Surrogate-model predictions

At the estimated r²SCAN+rVV10 level, monoclinic Ir4Si5 (001) deposited on cubic ZnTe (100) (remark: this method failed a lab check: work of separation) shows a separation work of 1.16 J m⁻².
According to estimated r²SCAN+rVV10, Cmcm ScGe(001) on P4/mmm FePt(100) has a separation work of 3.64 J m⁻².
According to estimated r²SCAN+rVV10, cubic LaPt2 (111) deposited on trigonal La2O2S (0001) (remark: this method failed a lab check: work of separation) has a separation work of 1.22 J m⁻².
According to estimated r²SCAN+rVV10, cubic YPt3 (100) deposited on tetragonal Bi2O2Se (103) (remark: this method failed a lab check: work of separation) has a separation work of 2 J m⁻².
According to estimated r²SCAN+rVV10, hexagonal NbGe2 (10-10) deposited on tetragonal TiAl (110) has a separation work of 2.85 J m⁻².
At the estimated r²SCAN+rVV10 level, Al3Sc (111) on an orthorhombic perovskite-type NaTaO3 (120) substrate (remark: this method failed a lab check: a work of adhesion's change between two substrates) shows an ideal work of separation (W_sep) of 1.1 J m⁻².
At the estimated r²SCAN+rVV10 level, monoclinic HfTe3 (001) deposited on monoclinic Ti8Se3 (001) shows a separation work of 1.74 J m⁻².
At the estimated r²SCAN+rVV10 level, P-62m Pd2Ge(10-10) on Fm-3m HfO2(110) (remark: this method failed a lab check: work of separation) shows a separation work of 1.28 J m⁻².
According to estimated r²SCAN+rVV10, cubic Ta (111) deposited on cubic SrF2 (111) (remark: this method failed a lab check: work of separation) has a separation work of 0.93 J m⁻².
At the estimated r²SCAN+rVV10 level, tetragonal Sn (110) deposited on rhombohedral Ca2PI (0001) (remark: this method failed a lab check: work of separation) shows a separation work of 0.4 J m⁻².
At the estimated r²SCAN+rVV10 level, monoclinic Pt5Se4 (001) deposited on orthorhombic Rb2S5 (001) (remark: this method failed a lab check: work of separation) shows a separation work of 0.58 J m⁻².
According to estimated r²SCAN+rVV10, cubic VH2 (110) deposited on trigonal AlAsO4 (01-12) (remark: this method failed a lab check: work of separation) has a separation work of 2.07 J m⁻².